Properties predicted by machine learning for materials that may not exist (not calculations).

ML-r2SCAN+rVV10 gives As$_{16}$Mg$_{7}$Mn [I222, #23] a heat of formation of -0.33 eV per atom.
ML-r²SCAN predicts that GaGe$_{3}$In$_{3}$WY [P-42m, #111] has a ħω_p of 3.40 eV.
ML-HSE06 predicts that FrCdAuS2 [Cmme] has a predicted energy band gap of 2.99 eV.
ML-PBEsol gives Dy$_{2}$NbSi$_{2}$Ta [P-4m2, #115] an intrinsic resistivity at 300 K of 31.6 uOhm cm.
ML-r²SCAN gives Ta2MnPd9 [P4/mmm] a predicted energy band gap of 0.00 eV.
ML-r²SCAN gives amorphous As$_{32}$Ge$_{25}$S$_{23}$Se$_{20}$ (remark: a learned potential made the glass) an ε(0) of 11.4.
ML-r2SCAN+rVV10 predicts that CuAu(101) on Ga2O3(100) (β-gallia structure) (remark: this method failed a lab check) has a work of separation of 0.74 J/m^2.
ML-r²SCAN gives Hf$_{3}$O$_{12}$Y$_{4}$ [P1, #1] (temperature: 300) a direction-averaged phonon thermal conductivity of the isotopically pure crystal at room temperature from the Boltzmann transport equation with r2SCAN of 3.9 W/m·K.
ML-r2SCAN+rVV10 gives monolayer HfS2 on Ta(110) a W$_{ad}$ (unrelaxed) of 2.54 J/m^2.
ML-r²SCAN predicts that amorphous B$_{60}$Si$_{29}$P$_{11}$ (remark: a learned potential made the glass) has a gravimetric density of 4.24 g cm⁻³.
ML-r2SCAN+rVV10 with HSE06 band edges predicts that tetragonal YSi$_{2}$(103)/rhombohedral Sb$_{2}$TeSe$_{2}$(0001) (remark: this method failed a lab check) has an n-type Schottky barrier height of -0.23 eV.
ML-r2SCAN+rVV10 gives Ca$_{9}$GaP$_{3}$Sb$_{4}$Si$_{2}$ [P-1, #2] (at a temperature of 300 K) an isotopically pure lattice thermal conductivity of 1.82 W/m·K.